Surrogate-model predictions

tetragonal MnPd(001) on top of monoclinic As2Te3(100)
functional: estimated r²SCAN+rVV10
remark: this method failed a lab check: work of separation
work of separation: 2.57 J/m^2

Pm-3m RuAl(100) on P63/mmc Zr3Al3C5(0001)
functional: estimated r²SCAN+rVV10
work of separation: 4.88 J/m^2

cubic Mo3Ga(100) on top of cubic CaO(100)
functional: estimated r²SCAN+rVV10
remark: this method failed a lab check: work of separation
work of separation: 1.67 J/m^2

Cu(111)/MgSiN2(100) stack
functional: estimated r²SCAN+rVV10
remark: this method failed its lab check
work of separation: 1.84 J/m^2

Cmcm HfSi2(010) on R-3m LiPb(10-11)
functional: estimated r²SCAN+rVV10
work of separation: 2.32 J/m^2

α-V2C(010) on top of bcc W(111)
functional: estimated r²SCAN+rVV10
work of separation: 5.34 J/m^2

P63/mmc NbSe2(0001) on I4/m Ba2CaWO6(101)
functional: estimated r²SCAN+rVV10
remark: this method failed a lab check: work of separation
work of separation: 0.65 J/m^2

F-43m TbNiSb(100) on I-43m Ca4Al6O13(100)
functional: estimated r²SCAN+rVV10
work of separation: 1.43 J/m^2

Ca(111)/Ta-terminated tungsten carbide-type TaN(0001) stack
functional: estimated r²SCAN+rVV10
remark: this method has passed no lab check, and failed one on pairs that react
work of separation: 2.64 J/m^2

F-43m ZnS(110) on I-4 InPS4(100)
functional: estimated r²SCAN+rVV10
work of separation: 0.31 J/m^2

rhombohedral RbHoS2(11-20) on top of cubic AlP(110)
functional: estimated r²SCAN+rVV10
work of separation: 0.74 J/m^2

cubic MnO(100) on top of tetragonal Pr2O2Te(103)
functional: estimated r²SCAN+rVV10
work of separation: 0.86 J/m^2

rock-salt TbN(100) on top of rhombohedral Bi2Se3(0001)
functional: estimated r²SCAN+rVV10
work of separation: 0.61 J/m^2

P-6m2 MoP(0001) on Im-3m Ta(100)
functional: estimated r²SCAN+rVV10
work of separation: 5.08 J/m^2

P4/nmm HfSiS(001) on Cmcm TiSi2(001)
functional: estimated r²SCAN+rVV10
work of separation: 0.77 J/m^2

α-Ti3AlC2(0001) on top of hexagonal LaGa2(0001)
functional: estimated r²SCAN+rVV10
work of separation: 3.57 J/m^2

fcc Co(111) on top of CsCl-type YbIn(111)
functional: estimated r²SCAN+rVV10
work of separation: 2.63 J/m^2

cubic HfN(100) on top of bcc Nb(100)
functional: estimated r²SCAN+rVV10
work of separation: 4.84 J/m^2

tetragonal TaAs(001) on top of monoclinic Nb2O5(111)
functional: estimated r²SCAN+rVV10
remark: this method failed a lab check: work of separation
work of separation: 2.78 J/m^2

Ta(110) on OsO2(110) (rutile structure)
functional: estimated r²SCAN+rVV10
remark: this method has passed no lab check, and failed one on pairs that react
work of separation: 4.57 J/m^2

cubic V3Sb(110) on top of fcc Al(111)
functional: estimated r²SCAN+rVV10
work of separation: 4.63 J/m^2

R-3m NaLuS2(0001) on C2/c Nb2O5(001)
functional: estimated r²SCAN+rVV10
work of separation: 0.37 J/m^2

hcp Er(10-10) on top of β-Mn-type Mo3Al2C(100)
functional: estimated r²SCAN+rVV10
work of separation: 3.79 J/m^2

L12 CuAu3(100) on top of tetragonal Sr2TiO4(001)
functional: estimated r²SCAN+rVV10
remark: this method failed a lab check: work of separation
work of separation: 1.02 J/m^2

I4/mcm Ta2Si(101) on P6/mmm TiB2(10-12)
functional: estimated r²SCAN+rVV10
work of separation: 4.25 J/m^2

hexagonal Ti(0001) on top of monoclinic Ga2Se3(010)
functional: estimated r²SCAN+rVV10
remark: this method failed a lab check: work of separation
work of separation: 2.69 J/m^2

tetragonal Sn(110) on top of tetragonal CdGeAs2(110)
functional: estimated r²SCAN+rVV10
remark: this method failed a lab check: work of separation
work of separation: 0.84 J/m^2

P63/mmc Ti2InN(0001) on Fm-3m Co(100)
functional: estimated r²SCAN+rVV10
work of separation: 5.32 J/m^2

Pnnm PtO2(100) on Pnma PbBr2(001)
functional: estimated r²SCAN+rVV10
work of separation: 0.75 J/m^2

TaN(11-20) [P-6m2] on top of rhombohedral MgPdF6(01-12)
functional: estimated r²SCAN+rVV10
remark: this method failed a lab check: work of separation
work of separation: 4.94 J/m^2

P-3m1 Sb2Te(0001) on P63/mmc Ru(10-10)
functional: estimated r²SCAN+rVV10
work of separation: 2.44 J/m^2

hexagonal PdTe(10-11) on top of orthorhombic RuSb2(110)
functional: estimated r²SCAN+rVV10
remark: this method failed a lab check: work of separation
work of separation: 1.15 J/m^2